Approximate values: calculated results with some random noise added.

Question: For Ru hopping between interstitial positions in silicon carbide (P63mc, #186, 4H, charge state +2), what is the migration energy for two-dimensional diffusion in the (0 0 1) plane in approximate HSE? Answer: 3.62 eV.
In the case of C at the N position complexed with C at the N position (C_N–C_N) in β-silicon nitride, the binding energy Eb (neutral pair from neutral constituents, > 0 is attractive) from approximate HSE is about 2.23 eV.
At the approximate HSE level, the metastable E(3−/4−) - E_VBM for P on Si's site next to interstitial H in Si2N2O (Cmc21) (remark: some electrons of P_Si–H_i(-4) may be the host's own; P_Si–H_i(-4) may not be converged; the host may rearrange around P_Si–H_i(-4)) is about 6.20 eV.
In the case of Fm-3m Tl2PtCl6 (111) on top of Fm-3m Rb2TeCl6 (111), the CBO (Tl2PtCl6 relative to Rb2TeCl6) from approximate r2SCAN+rVV10 with HSE06 band edges is -1.35 eV.
If you need the ΔE_seg (bulk Si → interface) for Li_i at the Si0.5Ge0.5/Si(001) heterointerface (1.69×10¹⁴/cm²) (remark: the alloy is an ordered stand-in), approximate HSE gives about -0.02 eV.
The short answer is that the approximate HSE binding energy Eb (neutral pair from neutral constituents, > 0 is attractive) for an interstitial H atom complexed with an interstitial H atom (H_i–H_i) in B3 aluminum arsenide is 3.25 eV.
If you need the migration barrier in all three dimensions for O-vacancy-assisted migration of O-site S in germanium dioxide (P42/mnm, #136, rutile, charge state 0), approximate r²SCAN gives about 3.73 eV.
The approximate r2SCAN+rVV10 with HSE06 band edges number for the CBO (AlN relative to CaTe) of P63mc AlN (10-10) on top of Fm-3m CaTe (100) is about 1.78 eV.
At the approximate r²SCAN level, the acceptor ionization energy (0/−) for Y on La's site next to a vacancy of La in hexagonal La2O3 (P-3m1) (remark: the host may rearrange around Y_La–v_La(0); the host may rearrange around Y_La–v_La(-1)) is about -0.07 eV.
The free energy change per solute atom on segregation from the bulk to grain boundaries obtained with approximate r²SCAN for the P impurity in Co at T = 400 K is about -1.0 eV.
